YLaBa2S4 (P2/m) by ML-r²SCAN+rVV10 → width of the energy range where the principal components of Re ε differ in sign 0.00 eV
MgSc2Cu4 (Cm) by ML-r²SCAN → width of the energy range where the principal components of Re ε differ in sign 0.00 eV
AlRh2IrTm4 (R-3m) by ML-r²SCAN → width of the energy range where the principal components of Re ε differ in sign 0.00 eV
Mg2GaY6 (P-62m) by ML-r²SCAN → width of the energy range where the principal components of Re ε differ in sign 0.00 eV
Ti16Al3GaAg4 (P4/mmm) by ML-r²SCAN → width of the energy range where the principal components of Re ε differ in sign 0.00 eV
In3NiPt4Ba2 (P-4m2) by ML-r²SCAN → width of the energy range where the principal components of Re ε differ in sign 0.00 eV
GaCaNaNF (P4/nmm) by ML-r²SCAN → width of the energy range where the principal components of Re ε differ in sign 1.16 eV
BaPd6In4 (P-6m2) by ML-r²SCAN → width of the energy range where the principal components of Re ε differ in sign 0.00 eV